amorphous Ta78W22 by ML-r²SCAN (remark: a learned potential made the glass) => volumetric mass density 16.09 g/cm3
Al0.75Ga0.25As0.0625Sb0.9375/HgxCd1−xSe (x = 0.1875), pseudomorphic on GaSb(001) by ML-HSE06+SOC (remark: this method failed a lab check) => valence band offset (first layer relative to the second layer) 0.99 eV
Sr0.5Pb0.5SnO3/LaSc0.5In0.5O3 on PbZrO3(001) by an ML model of a dielectric-dependent hybrid+SOC (remark: this method failed a lab check) => valence band offset (first layer relative to the second layer) 0.39 eV
Sr3Sc2IrO9 (P-3m1) by ML-DD-r²SCANH with spin-orbit coupling => predicted band gap 1.91 eV
SbB15Se16 (Cm) by ML-HSE => predicted band gap 1.48 eV
monoclinic scandium selenide Sc2Se3 (C2/m), Zr incorporated on the Sc sublattice (ZrSc) by ML-HSE (remark: further charges may be stable) => transition level ε(0/1+) measured from the VBM 1.36 eV
KTaxNb1−xO3 (x = 0.5)/YInxLu1−xO3 (x = 0.75), pseudomorphic on SrHfO3(001) by an ML model of a dielectric-dependent hybrid+SOC (remark: this method failed a lab check) => conduction band offset (second layer relative to the first layer) 1.89 eV
hexagonal palladium telluride PdTe(0001) surface (P6_3/mmc) by ML-r²SCAN => work function φ 4.89 eV
amorphous Se66La29Al5 oxide by ML-r²SCAN (remark: a learned potential made the glass) => static relative permittivity εr 11.4
triclinic RbC6O3NH2Cl2 (P-1), Rb hopping between interstitial positions, ion charge: 1, path: the easiest by ML-HSE06 on a learned potential's paths => diffusion barrier 0.44 eV
monoclinic chromium indium bismuth fluoride CrInBiF6 (C2/m) by ML-HSE => predicted band gap 2.69 eV
Zr3Ir in contact with Si(110) by ML-r²SCAN => γ_int -0.37 J/m²
tetragonal TiCoBN (P4/nmm) by ML-r²SCAN => B0 280 GPa
cubic strontium sulfide SrS (Fm-3m), C incorporated on the S sublattice (CS) by ML-HSE (remark: further charges may be stable) => transition level ε(0/1+) measured from the VBM 1.45 eV
amorphous Ge39As3Se58 (at.%) by ML-r²SCAN+rVV10 (remark: a learned potential made the glass) => volumetric mass density 4.48 g/cm3
monoclinic calcium vanadium oxide CaV2O6 (C2/m), Si incorporated on the vanadium sublattice (Si_V) by ML-r²SCAN with HSE06 band edges (remark: further charges may be stable) => transition level ε(0/1+) measured from the VBM 1.48 eV
orthorhombic BeSeO3 (Pnma), N incorporated on the O sublattice (NO) by ML-r²SCAN with HSE06 band edges (remark: further charges may be stable) => transition level ε(1−/0) measured from the VBM 2.18 eV
BeZnGe2As4 (I-4), Ag on Be's site by ML-HSE (remark: further charges may be stable) => transition level ε(1−/0) measured from the VBM 0.07 eV
orthorhombic titanium tin sulfide TiSnS3 (Pnma), Al incorporated on the Ti sublattice (AlTi) by ML-r²SCAN+rVV10 with HSE06 band edges (remark: further charges may be stable) => transition level ε(1−/0) measured from the VBM 0.02 eV
monoclinic thallium lead indium bromide TlPb2InBr6 (C2/c) by ML-r²SCAN+U+rVV10 => ΔHf -0.90 eV atom⁻¹
La6Al2OBr (Fm-3m) by ML-r²SCAN+rVV10 => predicted band gap 0.00 eV
AgAl deposited on a-HfO2 by ML-r²SCAN (remark: a learned potential made the glass) => work of adhesion Wad for rigid separation 1.73 J/m²
monoclinic Al2CuS2O2 (P2_1) by ML-r²SCAN => ion-clamped dielectric constant (r²SCAN) 5.45
monoclinic PdRh2 intermetallic (C2/m), (13-2)-oriented surface by ML-RPBE => DFT (RPBE) adsorption energy for O* 0.68 eV
amorphous Mo65Ga35 (at.%) by ML-r²SCAN (remark: a learned potential made the glass) => formation energy per atom 0.11 eV atom⁻¹
ZrCr2O8 (C2/c), (001) surface, from the bulk band edges by ML-HSE => IP 9.42 eV
Fm-3m LiF(100) deposited on Cm ScAl3N4(010) [wurtzite (11-20)] by ML-r²SCAN+rVV10 (remark: this method failed a lab check) => W_sep 0.93 J/m²
amorphous Zr47Co46B7 (at.%) by ML-r²SCAN (remark: a learned potential made the glass) => volumetric mass density 7.42 g/cm3
cubic palladium vanadium sulfide PdVS (P2_13), neutral vacant S site (Va_S), S-rich conditions by ML-r²SCAN => defect formation enthalpy ΔHf 3.11 eV
rhombohedral Cs4BaSr3P4O12 (R3) by ML-r²SCAN => shear modulus 15.6 GPa
amorphous (Ta2O5)0.462(Lu2O3)0.248(TiO2)0.291 by ML-r²SCAN+rVV10 (remark: a learned potential made the glass) => volumetric mass density 7.67 g/cm3
rhombohedral Cs4Ce4SeS7 (R-3) by ML-r²SCAN+rVV10 and HSE06 => εs 11.6